{"compound": "MoLa₂O₆", "space_group": "P-3c1", "method": "ML-HSE06 hybrid DFT", "static k value": 35}
{"compound": "NiCoMg₄O₇", "space_group": "C2/c", "method": "ML-r²SCAN+U", "CBM effective mass [m₀]": 4}
{"compound": "Zn₂AsS", "space_group": "R-3m", "method": "ML-r²SCAN+rVV10", "free-carrier plasma frequency [eV]": 4.3}
{"compound": "GaCo₅B₂", "space_group": "Immm", "method": "ML-r2SCAN meta-GGA", "B0 [GPa]": 213}
{"compound": "Hf4AuC2S", "space_group": "P-6m2", "system": "(10-12) surface", "method": "ML-r2SCAN meta-GGA", "surface energy [J m-2]": 1.9}
{"compound": "C8H16B2CaN4", "space_group": "Ccce", "method": "ML-r²SCAN+rVV10", "mh [m₀]": 3}
{"compound": "CdV₃Ca₂K₃O₁₂", "space_group": "C2/c", "system": "neutral vacant oxygen site, in the oxygen-rich limit", "method": "ML-r2SCAN meta-GGA", "formation enthalpy [eV]": 4.8}
{"compound": "TaMgLaSrO₆", "space_group": "Pc", "system": "lithium-on-magnesium substitution", "method": "ML-r²SCAN with HSE06 band edges", "remark": "further charges may be stable", "transition level ε(0/-) measured from the VBM [eV]": 1.0}
{"compound": "WZnSr₂Se₆(010) slab", "space_group": "Cc", "system": "from the bulk band edges", "method": "ML-HSE06 hybrid DFT", "ionization potential [eV]": 5.9}
{"compound": "amorphous As34Ge5Te61", "method": "ML-r²SCAN with HSE06's shift", "remark": "a learned potential made the glass; this method failed a lab check", "predicted E_Tauc [eV]": 0.7}
{"compound": "Au₄Ga", "space_group": "Immm", "method": "ML-r2SCAN meta-GGA", "free-carrier plasma frequency [eV]": 7.0}
{"compound": "junction between GaSb₀.₈₁₂₅As₀.₁₈₇₅ and In₀.₆₂₅Al₀.₁₈₇₅Ga₀.₁₈₇₅As on InP(001)", "method": "ML-HSE06 with spin–orbit coupling", "remark": "this method failed a lab check", "Ec(In₀.₆₂₅Al₀.₁₈₇₅Ga₀.₁₈₇₅As) - Ec(GaAs₀.₁₈₇₅Sb₀.₈₁₂₅) [eV]": -0.6}
{"compound": "Zr4IrPt3Au4", "space_group": "Amm2", "system": "(120) surface", "method": "ML-DFT-LDA", "surface energy [J m-2]": 1.9}
{"compound": "Be3Ti2TcO9", "space_group": "C2/m", "method": "ML-r²SCAN+U", "mh [m₀]": 5}
{"compound": "AuCuScZr", "space_group": "Amm2", "method": "ML-r2SCAN meta-GGA", "predicted electronic band gap [eV]": 0.0}
{"compound": "Hf₀.₇₄La₀.₂₆O₁.₁₃₈N₀.₄₈₈ glass", "method": "ML-r2SCAN meta-GGA", "remark": "a learned potential made the glass", "static relative permittivity": 23}